Approximate values from a learned model for possibly hypothetical materials (not calculations):

When Co7Ga4N5Ta6 (I-42m) is calculated with ML-r2SCAN, the DOS at the Fermi level is 0.296 per eV per atom.
When CoNiRuV (Pmmm) is calculated with ML-r2SCAN, the DOS at the Fermi level is 0.563 per eV per atom.
When AlZnAg6O2 (Pmmm) is calculated with ML-r2SCAN, the DOS at the Fermi level is 0.175 per eV per atom.
We ran ML-r2SCAN on Ca2PdZr (Fm-3m) and found that its DOS at the Fermi level is 0.74 per eV per atom.
When BaMg9Rh4Si2 (P-4) is calculated with ML-r2SCAN, the DOS at the Fermi level is 0.393 per eV per atom.
We ran ML-r2SCAN on Co3Mg4Pd (P4/mmm) and found that its DOS at the Fermi level is 0.441 per eV per atom.
When AlAsMg (I4/mmm) is calculated with ML-r2SCAN, the DOS at the Fermi level is 0.178 per eV per atom.
We ran ML-r2SCAN on Au2Ga3Mg3Rh (Pm) and found that its DOS at the Fermi level is 0.328 per eV per atom.
When CoS2Sn (Cmcm) is calculated with ML-r2SCAN, the DOS at the Fermi level is 0.223 per eV per atom.
We ran ML-r2SCAN on LaCoSi3 (P2/m) and found that its DOS at the Fermi level is 0.409 per eV per atom.
When Fe3Ge4Pd (Pm) is calculated with ML-r2SCAN, the DOS at the Fermi level is 0.331 per eV per atom.
We ran ML-r2SCAN on MoO2Sc (Pmc2_1) and found that its DOS at the Fermi level is 0.138 per eV per atom.
When GaIrZr (P-62m) is calculated with ML-r2SCAN, the DOS at the Fermi level is 0.469 per eV per atom.
When Zn4NiSi (I422) is calculated with ML-r2SCAN, the DOS at the Fermi level is 0.248 per eV per atom.
We ran ML-r2SCAN on Ir3La2NbSi4 (P-4m2) and found that its DOS at the Fermi level is 0.635 per eV per atom.
When CuPt2Y3 (Cmcm) is calculated with ML-r2SCAN, the DOS at the Fermi level is 0.647 per eV per atom.
When MnPt3Si8 (P4/mmm) is calculated with ML-r2SCAN, the DOS at the Fermi level is 0.230 per eV per atom.
We ran ML-r2SCAN on Cu14HfV2Zn14Zr (I-4) and found that its DOS at the Fermi level is 0.339 per eV per atom.
We ran ML-r2SCAN on LaNiP2Sc (P-3m1) and found that its DOS at the Fermi level is 0.164 per eV per atom.
We ran ML-r2SCAN on Ca5Nd3 (I4/mcm) and found that its DOS at the Fermi level is 0.92 per eV per atom.
When CoIn3Ti5 (P6_3/mcm) is calculated with ML-r2SCAN, the DOS at the Fermi level is 0.73 per eV per atom.
We ran ML-r2SCAN on B4Ba3Ca6Ge6Re3 (P-3m1) and found that its DOS at the Fermi level is 0.340 per eV per atom.
When Sn4Ni2Ge5 (P2/m) is calculated with ML-r2SCAN, the DOS at the Fermi level is 0.364 per eV per atom.
When ordered Si3In0.5Al0.5 (P-3m1) is calculated with ML-r2SCAN, the DOS at the Fermi level is 0.145 per eV per atom.
We ran ML-r2SCAN on AuHfRu2 (Fm-3m) and found that its DOS at the Fermi level is 0.96 per eV per atom.
We ran ML-r2SCAN on Ir9ZnZr2 (P4/mmm) and found that its DOS at the Fermi level is 0.88 per eV per atom.
When LaPd5Ga2 (Immm) is calculated with ML-r2SCAN, the DOS at the Fermi level is 0.366 per eV per atom.
When AgSc12Zn3 (P4/mmm) is calculated with ML-r2SCAN, the DOS at the Fermi level is 0.83 per eV per atom.
When Pt2Zn3Zr (P6/mmm) is calculated with ML-r2SCAN, the DOS at the Fermi level is 0.512 per eV per atom.
When Ti7In4GeRh4 (Pm) is calculated with ML-r2SCAN, the DOS at the Fermi level is 0.368 per eV per atom.
When PdRh5 (P4/mmm) is calculated with ML-r2SCAN, the DOS at the Fermi level is 1.43 per eV per atom.
We ran ML-r2SCAN on BiCuSn (P6_3mc) and found that its DOS at the Fermi level is 0.285 per eV per atom.